crystal & functional & remark & ΔVt [V] \\
\hline
amorphous SiO2/HfO2 with an oxide layer of 75% Rb and 25% Eu & ML-r2SCAN meta-GGA & a learned potential made the glass; this method failed a lab check; the HfO2 is largely crystalline & -1.808 \\